formula & symmetry & system & theory & remark & result \\
\hline
Zr6ZnAu & Pm-3 & (111) surface & ML-r²SCAN & - & work function 3.42 eV \\
Y5Sb3 & P63/mcm & - & ML-r²SCAN & - & ρ(300 K) 72 μΩ cm \\
Ho1 La1 O6 Tl2 & Pc & - & ML-HSE06 & 4f levels left out & predicted E$_{gap}$ 2.33 eV \\
monoclinic KO$_{12}$Pb$_{5}$Sc & C2/m & - & ML-r²SCAN & - & predicted E$_{gap}$ 1.16 eV \\
B1 Ca1 Pd1 Pt2 & P4/mmm & - & ML-r²SCAN & - & ω$_{p}$ 4.43 eV \\
K2Al26Zn3O44 & C2/c & - & ML-HSE06 & - & high-frequency dielectric constant 2.81 \\
Cu2P2Se6 & Pc & - & ML-r²SCAN+rVV10 & without LO-TO splitting & highest optical phonon frequency at Γ 467 1/cm \\
orthorhombic BeNTi$_{3}$ & Cmcm & - & ML-r²SCAN & - & B$_{0}$ 165 GPa \\
LaS on N-terminated diamond(001) & - & - & ML-r²SCAN with HSE06 band edges & this method failed a lab check & Φ$_{Bn}$ 3.35 eV \\
I-4 BAsO$_{4}$(100) with a P6$_{3}$/mmc Ti(0001) overlayer & - & - & ML-r²SCAN+rVV10 & this method failed a lab check & work of interfacial separation 5.05 J m-2 \\
(1 0 1)-oriented tetragonal Fe$_{3}$Zn surface & P4/mmm & - & ML-r²SCAN & - & work function 4.12 eV \\
cubic CSi & F-43m & aluminum substitutional on silicon & an ML model of the study of a defect (r²SCAN, against HSE06's band edges) & further charges may be stable & ΔE$_{f}$ of the defect at midgap under optimal growth conditions for its formation 1.11 eV \\
(0 0 1)-oriented triclinic Ba$_{3}$CaGeN$_{4}$ surface & P-1 & from the bulk band edges & ML-r²SCAN & - & ionization potential 1.72 eV \\
orthorhombic CaS$_{3}$Zr & Pnma & - & ML-r²SCAN & - & B$_{0}$ 75 GPa \\
monoclinic CdGeSe$_{3}$Ta$_{2}$Te & Cm & vacant tantalum site & ML-HSE06 & further charges may be stable & (0/-) level relative to the valence band maximum 0.42 eV \\
Mg3ZnGa8O16 & P-4m2 & (100) surface & ML-r²SCAN & - & ionization potential 6.41 eV \\
MgHfTe3 & R-3 & - & ML-r²SCAN & - & electron band mass 0.75 mₑ \\
orthorhombic Cu$_{3}$Pd$_{2}$Tl & Cmmm & - & ML-r²SCAN & - & B$_{0}$ 139 GPa \\
(10-10)-oriented hexagonal CsS$_{2}$Sm surface & P6$_{3}$/mmc & - & ML-r²SCAN+U & 4f levels left out & ionization potential 4.46 eV \\
RbTmO2 & R-3m & Nb on Tm's site, in the growth that favours it most & ML-r²SCAN with HSE06 band edges & further charges may be stable & ΔH$_{f}$ (E$_{F}$ = E$_{VBM}$ + E$_{g}$/2) 0.53 eV \\
K2PtCl6 (100) on top of Ge (111), lattice match 3 & - & - & ML-r²SCAN+rVV10 with HSE06 band edges & - & band offset VBM(K$_{2}$PtCl$_{6}$) − VBM(Ge) -2.07 eV \\
V3P3H7SeSO & P21/c & - & ML-HSE06 & - & predicted E$_{gap}$ 2.41 eV \\
orthorhombic OsRe$_{8}$Ru & Amm2 & - & ML-r²SCAN & - & ρ(300 K) 16.6 μΩ cm \\
amorphous 62SiO$_{2}$–38TiO$_{2}$ (mol%) & - & - & ML-r²SCAN with HSE06's shift & a learned potential made the glass; this method failed a lab check & predicted Tauc gap 4.70 eV \\